Machine-learning estimates, not calculations

When face-centered cubic Th(111) deposited on tetragonal CrO2(101) is calculated with ML-predicted r²SCAN+rVV10, the work of separation is 4.04 J/m².

When body-centered cubic Ta(100) deposited on half-Heusler YNiSb(110) is calculated with ML-predicted r²SCAN+rVV10 (remark: this method failed a lab check: work of separation), the work of separation is 2.78 J/m².

We ran ML-predicted r²SCAN+rVV10 on tetragonal W2B(211) deposited on cubic SrTiO3(100) (remark: this method failed a lab check: work of separation) and found that its work of separation is 2.28 J/m².

We ran ML-predicted r²SCAN+rVV10 on Pbcn Mo2C(010) on Pbcn W2C(010) and found that its work of separation is 7.52 J/m².

We ran ML-predicted r²SCAN+rVV10 on Pbcn FeAl3Si2(001) on I4/mmm Ba2ZnN2(001) (remark: this method failed a lab check: work of separation) and found that its work of separation is 2.81 J/m².

We ran ML-predicted r²SCAN+rVV10 on hexagonal CaIn2P2(0001) deposited on tetragonal BaTiO3(110) and found that its work of separation is 1.17 J/m².

We ran ML-predicted r²SCAN+rVV10 on Fd-3m Bi2Ru2O7(111) on Fm-3m ZrO2(111) (remark: this method failed a lab check: work of separation) and found that its work of separation is 2.15 J/m².

We ran ML-predicted r²SCAN+rVV10 on 3C-Ag(100) deposited on cubic SnTe(100) (remark: this method failed a lab check: work of separation) and found that its work of separation is 1.13 J/m².